an ML model of the study of a defect (r²SCAN+rVV10, against HSE06's band edges) gives boron incorporated on the carbon sublattice in tetradecafluoropentacene (C22F14) (P2_1/c) (remark: further charges may be stable) a formation energy of the defect with the Fermi level at mid-gap, under growth conditions that favour it of 2.34 eV.
ML-r²SCAN+rVV10 predicts that C5U3Zr2(0 0 1) surface (C2/m) has an E_vac − E_F of 2.89 eV.
ML-r²SCAN+rVV10 predicts that B-terminated W2B(001) with a Rh(001) overlayer (remark: this method failed a lab check) has a work of separation W_sep of 5.34 J m-2.
an ML model of a dielectric-dependent hybrid + SOC gives NaTa0.5Sb0.5O3/Ba0.5Pb0.5Hf0.75Ti0.25O3, strained to PbHf0.75Ti0.25O3 (001) (remark: this method failed a lab check) a band offset VBM(first layer) − VBM(second layer) of -0.94 eV.
ML-r²SCAN predicts that Cd6Cu13MnTa (Pmmm) has a plasma energy ħω_p (r2SCAN) of 4.15 eV.
ML-r²SCAN+rVV10 gives C8H7NO2 (P2_1) an effective mass of holes of 6.9 m₀.
ML-r²SCANh gives Cs2O7Se2 (P2_1) an enthalpy of formation of -1.19 eV/atom.
ML-r²SCAN+rVV10 gives AsSY2(1 0 2) surface (Pmmn) an E_vac − E_F of 2.77 eV.
ML-r²SCAN and r²SCAN+rVV10 predicts that AgC5O3NH4S (C2) has a high-frequency dielectric constant of 3.19.
ML-r²SCAN+rVV10 with HSE06 band edges predicts that the aluminum self-interstitial in Al4SbSiTe3 (C2/m) (remark: further charges may be stable) has a (+/0) charge transition level above the VBM of 1.29 eV.
ML-HSE predicts that O16P4PdY3(0 1 0) surface (P1) (from the bulk band edges) has an E_vac − E_VBM of 8.26 eV.
ML-r²SCAN+rVV10 gives single-layer arsenene contacted by Au(111) an energy per unit area to separate the interface into unrelaxed slabs of 0.85 J m-2.
ML-r²SCAN+rVV10 with HSE06 band edges predicts that iron incorporated on the silver sublattice in Ag2CdS4Sn (I-42m) (remark: further charges may be stable) has a (+/0) charge transition level above the VBM of 1.15 eV.
ML-r²SCAN gives strontium magnesium tetrafluoride (SrMgF4) (Cmc2_1) a shear modulus of 33.5 GPa.
ML-r²SCAN gives Ba2HfOS3 (P-1) a shear modulus of 29.7 GPa.
ML-r²SCAN+rVV10 gives Fe2PdS4(0 1 0) surface (Cmm2) an E_vac − E_F of 5.80 eV.